compound	space group	functional	remark	estimated band-gap energy [eV]
Mg2Ba2B2TeO10	Cmce	ML-HSE06	-	5.0
gallium tantalate	P-42_1m	ML-HSE06	-	4.3
SnNb8O21	P2/c	ML-HSE06	-	2.7
CdPb6Te7	R-3	ML-HSE06	-	1.1
SrIrCrO6	P312	ML-HSE06	-	1.2
WPtZnO6	Pc	ML-HSE06	-	2.5
HfY2Si2S8F2	P-1	ML-PBE0	-	3.6
Hf3BOTe	Pmma	ML-HSE06	-	0.0
NbRhCa2O6	P1	ML-HSE06	-	2.7
Cs2RuSe3O12	R-3m	ML-HSE06	-	2.4
C2H4N2O4	P-1	ML-HSE06	-	4.8
Nd4ZrTiV2O12	P-1	ML-HSE06	4f levels left out	1.8
natrite (soda ash)	-	ML-HSE06	-	6.1
C13H23ClO	P2_1	ML-HSE06	-	5.9
WLiSeS	P6_3mc	ML-GW (G0W0 from r2SCAN)	-	1.5
V2Mo3O14	P-1	ML-HSE06	-	2.6
Nb4HfBa2O9	P4/mmm	ML-HSE06	-	0.0
CaHgB2O5	P-1	ML-HSE06	-	3.9
Sn2Sc2MgO8	P2_1/c	ML-HSE06	-	4.4
BaNa2Se2	Pnma	ML-evGW0	-	4.2
TlScTe2	Fd-3m	ML-HSE06	-	0.5
IrKF6	C2/m	ML-HSE06	-	2.0
BaLa10Ti4Ag2O27	P4/mnc	ML-HSE06	-	2.0
Ca10Si3O24S3F2	P-6	ML-HSE06	-	6.5